Within ML-HSE06, SnBi$_{2}$O$_{5}$ (Cmc2$_{1}$) is found to have a predicted E$_{g}$ of 3.19 eV.

Bi$_{8}$Cd$_{3}$MgSi$_{2}$Br$_{16}$ (P$\bar{3}$m1) was studied in ML-HSE06, where its predicted E$_{g}$ equals 1.13 eV.

Within ML-HSE06, monoclinic Rb3KTh2Se6 (C2/m, No. 12) is found to have a predicted E$_{g}$ of 3.30 eV.

NbKTe$_{2}$ (P31m) was studied in ML-HSE06, where its predicted E$_{g}$ equals 0.93 eV.

Within ML-HSE06, Ga$_{3}$Ti$_{6}$Y$_{7}$La$_{2}$O$_{30}$ (P2) is found to have a predicted E$_{g}$ of 4.53 eV.

CuIn$_{3}$Te$_{2}$As$_{3}$Se$_{2}$ (P$\bar{4}$m2) was studied in ML-GW (G₀W₀@HSE06), where its predicted E$_{g}$ equals 0.37 eV.

Within ML-HSE06, CaLaS2 (P4/mmm) is found to have a predicted E$_{g}$ of 0.00 eV.

PtSn$_{3}$S$_{4}$O$_{20}$ (C2/c) was studied in ML-HSE06, where its predicted E$_{g}$ equals 3.54 eV.

Within ML-HSE06+D3, BaC2O5 (P-4m2) is found to have a predicted E$_{g}$ of 6.58 eV.

LaAs$_{2}$O$_{5}$N (P2$_{1}$) was studied in ML-HSE06, where its predicted E$_{g}$ equals 4.72 eV.

K2USe3 (C2/m) was studied in ML-HSE06, where its predicted E$_{g}$ equals 2.34 eV.

Within ML-HSE06, LuBi5MnGe5Se15 (Cm) is found to have a predicted E$_{g}$ of 1.22 eV.